## ZnAl10O16 (R3m)
ML-HSE06 results
ion-clamped dielectric constant: 2.96

## MgCo5As2P2O17 (Pmma), (001) slab
ML-r2SCAN+U+rVV10 results
ionization potential (IP): 6.81 eV

## Co6Re6GeMo3W4 (I4mm), (110) slab
ML-RPBE results
E_vac − EF: 4.57 eV

## Ag8Ni8Zn8RhSn7Se32 (C2)
ML-r2SCAN+rVV10 results
predicted Eg: 0.04 eV

## amorphous SiC1.421N0.211 (1.650 g/cm3)
ML-r2SCAN+rVV10 results
remark: a learned potential made the glass
formation energy per atom (E_form): 0.40 eV per atom

## VFeRuAl (F-43m)
ML-r²SCAN results
predicted Eg: 0.06 eV

## SnS2 (R-3m), Mn_Sn center
ML-HSE06 results
remark: further charges may be stable
acceptor ionization energy (0/1−): 1.57 eV

## BaY8Mg4V11Rh (C2/m)
ML-r²SCAN results
K0: 49.3 GPa

## Ba4B2AuN4F5 (P21)
ML-HSE06 results
ion-clamped dielectric constant: 3.35

## NbYB glass (atomic ratio Nb:Y:B = 52:9:39)
ML-r²SCAN results
remark: a learned potential made the glass
mass density: 6.78 g/cm³

## B6N (R-3m), (10-11) slab
ML-r²SCAN results
ionization potential (IP): 5.81 eV

## ordered Si3.75Ge1.25Ir3Pt (P-4c2), (001) slab
ML-r²SCAN results
E_vac − EF: 4.82 eV

## hydrogen in rhodium at 600 K
ML-r²SCAN results
intergranular segregation free energy: -0.38 eV

## A15 W, single tin impurity atom
ML-r²SCAN results
enthalpy of dissolution of the solute from its elemental form: 1.64 eV

## MgMn4S5 (I4/m)
ML-r2SCAN, quasi-harmonic to first order results
direction-averaged linear expansion coefficient αL(300 K) computed with the r2SCAN functional: 15.4 ×10⁻⁶ K⁻¹

## amorphous Al47Hf34Si19 oxide
ML-r2SCAN+rVV10 results
remark: a learned potential made the glass
modulus of elasticity: 131 GPa

## BaCaFeAs2 (Cmc21)
ML-r²SCAN results
isotopically pure average lattice thermal conductivity at 300 K (r2SCAN, BTE): 2.68 W/(m·K)

## Ba16ZnCu7Mo8O48 (I4mm)
ML-r2SCAN+U results
predicted Eg: 1.30 eV

## Sr2CdSiPd2 (Cmmm)
ML-r²SCAN results
shear modulus G: 23.1 GPa

## BeCN2 (R-3m)
ML-r2SCAN, quasi-harmonic to first order results
direction-averaged linear expansion coefficient αL(300 K) computed with the r2SCAN functional: 9.8 ×10⁻⁶ K⁻¹

## Ca2Zr7O16 (P4/ncc)
ML-r²SCAN results
shear modulus G: 75 GPa

## amorphous Lu50Ba34Mg16 oxide
ML-r2SCAN with HSE06's shift results
remark: a learned potential made the glass; this method failed a lab check
predicted Tauc-plot optical bandgap: 4.49 eV

## Li2Hf3N4 (Immm)
ML-r²SCAN results
predicted Eg: 0.00 eV

## defect chalcopyrite MgGa2Se4, V_Mg center, in the growth regime where the defect forms most readily
ML-r2SCAN+rVV10 with HSE06 band edges results
remark: further charges may be stable
defect formation energy with EF halfway between the VBM and CBM: 1.08 eV

## C13H9FN2O4 (P21)
ML-HSE06 results
predicted Eg: 3.43 eV

## CoHfNi glass (atomic ratio Co:Hf:Ni = 63:22:15)
ML-r²SCAN results
remark: a learned potential made the glass; the modulus is about 15% above a fully relaxed glass's
modulus of elasticity: 141 GPa

## YGa on diamond(001)
ML-r²SCAN results
γ_int: 3.39 J m⁻²

## LaTa2TlTe2Se6 (Ima2)
ML-HSE06 results
ion-clamped dielectric constant: 10.5

## Fe3Si contact to c-BN(001)
ML-r2SCAN with HSE06 band edges results
remark: this method failed a lab check
Schottky barrier height for electrons: 3.25 eV

## TaSi2 contact to GaN(0001)
ML-r2SCAN with HSE06 band edges results
remark: this method failed a lab check
Schottky barrier height for electrons: 0.70 eV

## MnNi2InN (P-3m1)
ML-r²SCAN results
shear modulus G: 71 GPa

## SrMnSi2 (Cmcm), V_Si migration, path: the easiest
ML-r2SCAN on a learned potential's paths results
barrier height for migration: 0.88 eV